Machine-learning estimates for materials that may not exist.

According to ML-r²SCAN, amorphous SiO2/HfO2 with a mixed-oxide dipole layer (75% Pr, 25% Sc) (remark: a learned potential made the glass; this method failed a lab check; the HfO2 is largely crystalline) has a ΔVth of -0.518 V.